Machine-learning estimates, not calculations

Crystal, Symmetry, Case, Method, Eb for neutral pair from neutral constituents (energy released on pairing) [eV]
monoclinic HfO2, P21/c, complex formed by interstitial nitrogen and interstitial fluorine, ML-estimated hybrid DFT (HSE06), 2.26